Within ML-r²SCAN+rVV10, Cs2NbP2Pb2S11 [P21/c, No. 14] is found to have a hole effective mass of 7.3 m_0.
Ca4Cr7Mo2O24 [P-1] was studied in ML-r²SCAN+U, where its hole effective mass equals 5.4 m_0.
Within ML-r²SCAN+rVV10, AgTc12Cl25 [P-1] is found to have a hole effective mass of 11.7 m_0.
Within ML-r²SCAN+rVV10, BaSb2Se4 [P21/c, No. 14] is found to have a hole effective mass of 1.16 m_0.
Within ML-r²SCAN+rVV10, Cs3Po3Sn [C2/m, No. 12] is found to have a hole effective mass of 0.85 m_0.
Within ML-r²SCAN+rVV10, K2S2TeZr [Cmcm, No. 63] is found to have a hole effective mass of 0.64 m_0.
Fr2H12N6Si [I4122, No. 98] was studied in ML-DFT-r2SCAN, where its hole effective mass equals 4.7 m_0.
Within ML-r²SCAN+U, CuFeLaO6Sn [Pc, No. 7] is found to have a hole effective mass of 6.3 m_0.